Estimates for ideal, clean interfaces

At the ML-estimated r2SCAN+rVV10 level, a film of Fm-3m Co2MnSi(211) on P63/mmc Re(0001) shows a work of separation per unit area of 4.71 J m-2. According to ML-estimated r2SCAN+rVV10, a film of Im-3m Ir3Ge7(110) on Im-3m W(110) has a work of separation per unit area of 3.89 J m-2. At the ML-estimated r2SCAN+rVV10 level, the VSi-terminated A15-structured V3Si(001)–Zn(0001) interface (remark: this method has passed no lab check, and failed one on pairs that react) shows an interface separation energy of 2.75 J m-2. According to ML-estimated r2SCAN+rVV10, a film of Cmcm ZrSi2(021) on R-3m RbLuO2(10-14) (remark: this method failed a lab check: work of separation) has a work of separation per unit area of 0.67 J m-2.